| compound | symmetry | case | functional | remark | result |
|---|---|---|---|---|---|
| Ca0.5Pb0.5Zr0.75Ti0.25O3/NaHfO3 heterojunction, strained to BaSnO3 (001) | - | - | an ML model of a dielectric-dependent hybrid + spin-orbit coupling | this method failed a lab check | valence band offset (Ca0.5Pb0.5Zr0.75Ti0.25O3 relative to NaHfO3) 1.05 eV |
| Ir2CoZn7Ta14 | P21/m, #11 | - | ML-DFT-r2SCAN | - | bulk resistivity at room temperature 84 μΩ cm |
| Si14H20CoCuN4O12 | P-1, #2 | (-111) surface plane, from the bulk band edges | ML-r2SCAN+rVV10 | - | ionisation energy 4.96 eV |
| Zr4As2P6Pt12N3 | Pmm2, #25 | - | ML-r2SCAN+rVV10 | - | estimated band-gap energy 0.00 eV |
| BaAg2HfS4 | P21/m | S on Hf's site | ML-DD-RSH-CAM | further charges may be stable | ε(0/−1) − Ev 0.73 eV |
| ML ZrSe2/CoSi2(110) interface | - | - | ML-r2SCAN+rVV10 | - | Wad (unrelaxed) 0.76 J/m² |
| C22H36N4O8 | P-1 | - | ML-r2SCAN+rVV10 | - | bulk modulus B 14.1 GPa |
| NaO3 | Imm2, #44 | (130) surface plane, from the bulk band edges | ML-DFT-r2SCAN | - | ionisation energy 5.86 eV |
| LiSrOF | Pnma | - | ML-DFT-r2SCAN | - | effective mass of electrons 0.52 mₑ |
| Tl2Co39Hg4 | P63/mmc | - | ML-DFT-r2SCAN | - | formation energy per atom 0.11 eV atom⁻¹ |
| Ti4GeN3 | P63/mmc, #194 | (20-21) surface plane | ML-DFT-r2SCAN | - | DFT-r2SCAN adsorption energy of atomic oxygen -1.88 eV |
| amorphous Si49Al35Y16 oxide | - | - | ML-r2SCAN+rVV10 | a learned potential made the glass | elastic modulus 91 GPa |
| BeLiP | P4/nmm, #129 | point defect Se_{P}, under the most favorable growth conditions for the defect | ML-r2SCAN with HSE06 band edges | further charges may be stable | energy of defect formation with the Fermi level at the gap centre 0.85 eV |
| CdZr3C | Pm-3m, #221 | point defect V_{C}^×, at the C-rich extreme | ML-DFT-r2SCAN | - | ΔEf 2.85 eV |
| K3Mg10NbRh2 | Cm | - | ML-DFT-r2SCAN | - | bulk modulus B 23.5 GPa |
| Pb(111) coating on matlockite-type LaOCl(001) | - | - | ML-r2SCAN+rVV10 with HSE06 band edges | - | ΦBn 1.47 eV |
| HfGa2Cl6 | Cm, #8 | - | ML-r2SCAN+rVV10 | - | mh* 1.64 mₑ |
| C7H9BrCuN | C2/m | Br vacancy, in the growth that favours it most | ML-r2SCAN with HSE06 band edges | further charges may be stable | energy of defect formation with the Fermi level at the gap centre 1.78 eV |
| PaKRbCl6 | P-31c, #163 | - | ML-r2SCAN+rVV10 | - | estimated band-gap energy 1.28 eV |
| CdTe(100)/Sb2Te3(0001) heterojunction | - | - | ML-r2SCAN+rVV10 with HSE06 band edges | - | valence band offset (CdTe relative to Sb2Te3) 0.09 eV |
| β-Ga2O3/β-(AlxGa1−x)2O3 (x = 0.125) heterojunction, strained to β-Al0.5Ga1.5O3 (001) | - | - | an ML model of a dielectric-dependent hybrid + spin-orbit coupling | this method failed a lab check | conduction band offset (β-Al0.25Ga1.75O3 relative to β-Ga2O3) 0.20 eV |
| Al2MgSiAs4 | I-42m, #121 | Mg_Al + Al_Mg antisite pair, charge: 0 | ML-DFT-r2SCAN | - | energy cost of swapping two nearby atoms 0.56 eV |
| BaAuSF | Cmme | N on S's site | ML-DFT-HSE06 | further charges may be stable | ε(0/−1) − Ev 1.21 eV |
| In0.125Al0.875As0.625Sb0.375/InAs heterojunction, strained to ZnSe0.125Te0.875 (001) | - | - | ML-HSE06 + spin-orbit coupling | this method failed a lab check | valence band offset (In0.125Al0.875As0.625Sb0.375 relative to InAs) -0.05 eV |